Source of all values: a machine-learned model estimating the named method's output, not calculations or measurements. Some random noise has been added.

Note that the ML-estimated HSE06 pair dissociation energy (energy needed to split the neutral pair into isolated neutral defects) for one O atom in place of a host C atom paired with Nb occupying one Si site at nearest-neighbour distance in SiC (P63mc) is about 1.33 eV.
For a system consisting of interstitial Ti placed at the Mo (bcc)-on-Si(110) interface (remark: an idealized interface), the ML-estimated r2SCAN dopant segregation energy (positive if the dopant prefers the semiconductor interior to every interface site) is -2.6 eV.
ML-estimated r2SCAN | an extra N atom between lattice sites where Pd meets Si(110) (remark: an idealized interface) | bulk-to-interface segregation energy | about -1.87 eV
For an interstitial Ta atom where NiSi meets Ge(111) (remark: an idealized interface), the ML-estimated r2SCAN segregation energy (dopant energy at the best interface site minus that inside the semiconductor) is about -2.5 eV.
Applied to C occupying one Si site adjacent to the Au-on-Si substitution in Si (Fd-3m), ML-estimated HSE06 gives the pair binding strength (energy by which the neutral pair lies below its separate neutral constituents) as 0.5 eV.
In the case of the TiAl(101)/ZrO2-ended BaZrO3(001) (cubic perovskite structure) interface with 9.7 N atoms per square nanometre (remark: this method failed a lab check: a work of adhesion's change between two substrates), the film-substrate work of separation (including relaxation, with the impurity remaining on the surface where it is more stable) from ML-estimated r2SCAN+rVV10 is 1.57 J/m2.
The ML-estimated r2SCAN+rVV10 result for the relaxed work of adhesion of Fe(110) on BaO-ended BaSnO3(001) (cubic perovskite structure) with 1.4e15 atoms/cm² of Cl where the two meet (remark: this method failed a lab check: a work of adhesion's change between two substrates) is about 0.50 J/m2.
With ML-estimated r2SCAN, the work of separation (relaxed separated slabs minus the joined interface, per unit area, with the impurity on its preferred side) for PbWO4(101) (scheelite structure) coated with Cr(110), with 5.6e14 Cr atoms per square centimetre at the boundary (remark: not checked against measurements) is 1.7 J/m².
With exchange and correlation described by ML-estimated r2SCAN, the dopant segregation energy (positive if the dopant prefers the semiconductor interior to every interface site) for a single H interstitial sitting between the Nb3Sn film and the Si(001) surface (remark: an idealized interface) is -1.2 eV.
The ML-estimated HSE06 value of the neutral complex binding energy for a defect pair in Al2O3 (R-3c) with the Cl-on-O substitution next to C occupying one Al site is about 1.1 eV.
With the ML-estimated HSE06 functional, the attachment energy (one extra neutral interstitial joining a neutral cluster, positive if bound) for the Hf_i defect bound to a dopant-vacancy complex of composition Sb2V in silicon works out to 2.7 eV.
Checked the ML-estimated HSE06 binding energy (drop in energy from two distant neutral defects to one neutral pair) for SiGe with Ca on the Si sublattice sitting right next to a single Ta atom replacing Si and got about 1.3 eV.
The ML-estimated r2SCAN+rVV10 result for the relaxed film-substrate work of separation of a layer of Au(001) on a substrate of rock salt-type VN(110) with N at 2.8 atoms per nm² sandwiched between them (remark: this method has passed no lab check, and failed one on pairs that react) is about 1.57 J/m2.
When GaN with one Ti atom in place of a host Ga atom sitting right next to the Sb_Ga substitutional defect is treated with ML-estimated HSE06, the defect-pair binding energy (all species neutral, positive for attraction) is 0.5 eV.
The ML-estimated r2SCAN+rVV10 result for the interfacial work of separation of the interface between Ag(001) and rutile-type IrO2(100) containing S at 13.0 atoms per nm² (remark: this method has passed no lab check, and failed one on pairs that react) is 1.8 J/m2.
The ML-estimated r2SCAN segregation energy per dopant atom for O at an interstitial site sitting between the TiAl film and the Ge(111) surface (remark: an idealized interface) is about -2.22 eV.
Entry for ζ-Fe2N-type Mo2C(101) coated with Co(0001), with H impurities at 1.2e15 cm⁻² at the boundary (remark: this method has passed no lab check, and failed one on pairs that react): ML-estimated r2SCAN+rVV10 work of separation after relaxation = 2.8 J/m2.
